Rough figures, taken from calculations and perturbed at random

When a nearest-neighbor pair of Li in place of one Al atom and a Ge_Al substitution in wurtzite AlN is calculated with approximate HSE06, the binding energy of the 0 complex is 0.28 eV.
We ran approximate HSE06 on the V_O defect directly beside Ca substituting for Hf in monoclinic HfO2 (remark: the host may rearrange around Ca_Hf–v_O(+2); a lower state of Ca_Hf–v_O(+2) may be missing; the host may rearrange around Ca_Hf(0)) and found that its reaction energy gain for Ca_Hf(0) + v_O(+2) → Ca_Hf–v_O(+2) is 0.83 eV.
When a nearest-neighbor pair of a H_i interstitial and a vacant Ge site in rutile GeO2 is calculated with approximate HSE06 (remark: the host may rearrange around v_Ge–H_i(+1); v_Ge–H_i can rearrange into a lower defect; v_Ge(0) can rearrange into a lower defect; the host may rearrange around v_Ge(0); v_Ge can rearrange into a lower defect), the Fermi-level-dependent binding energy at the valence band's top is 1.92 eV.
When the Si_Al-V_O complex in θ-Al2O3 is calculated with approximate HSE06, the energy gain upon Si_Al(0) + v_O(0) → Si_Al–v_O(0) is 1.2 eV.
We ran approximate HSE06 on carbon on the oxygen site paired with an extra, interstitial lithium atom in alpha-quartz SiO2 (P3221) and found that its charge-neutral pair binding energy is 3.93 eV.
We ran approximate HSE06 on the F_O-Sc_Zr complex in monoclinic ZrO2 (P21/c) and found that its fixed-charge binding energy for F_O(+1) + Sc_Zr(0) → F_O–Sc_Zr(+1) is 0.5 eV.
We ran approximate HSE06 on La on the Zr sublattice and Ta at a site normally held by Hf on neighbouring sites in HfZrO4 (Pc) (an ordered alloy) and found that its binding energy (positive if they attract) (La_Zr(-1) + Ta_Hf(+1) → La_Zr–Ta_Hf(0)) is 0.3 eV.
When nitrogen substituting for arsenic beside gallium on the arsenic site in zinc-blende GaAs is calculated with approximate HSE06, the energy gain upon Ga_As(-1) + N_As(0) → Ga_As–N_As(-1) is -0.08 eV.
We ran approximate HSE06 on a complex of Si on the Ga site and an extra, interstitial F atom in InGaZnO4 (P2/m) (an ordered alloy) (remark: Si_Ga–F_i(0) can rearrange into a lower defect; Si_Ga–F_i can rearrange into a lower defect; F_i can rearrange into a lower defect) and found that its binding energy of the pair in charge state 0 is 0.48 eV.
We ran approximate HSE06 on an interstitial N atom with interstitial H as its nearest neighbour in wurtzite GaN (P63mc) and found that its complex binding energy, H_i(+1) + N_i(+1) → H_i–N_i(+2) is -0.3 eV.
When a nearest-neighbor pair of S substituting for C and a P_C substitution in 4H-SiC is calculated with approximate HSE06, the stabilization energy of the pair in P_C(+1) + S_C(0) → P_C–S_C(+1) is -0.64 eV.
We ran approximate HSE06 on the Pt_Si substitutional defect immediately neighbouring the Al_Si substitutional defect in Si-I and found that its E_B (neutral) is 1.18 eV.
When a complex of C replacing a B atom and a B vacancy in bulk hexagonal BN is calculated with approximate HSE06 (remark: v_B can rearrange into a lower defect), the binding energy (positive if they attract) (C_B(0) + v_B(-1) → C_B–v_B(-1)) is 2.49 eV.
When a single Al atom replacing Si and the V_N defect on neighbouring sites in β-Si3N4 (P63/m) is calculated with approximate HSE06, the energy lowering upon pairing, Al_Si(-1) + v_N(0) → Al_Si–v_N(-1) is 1.05 eV.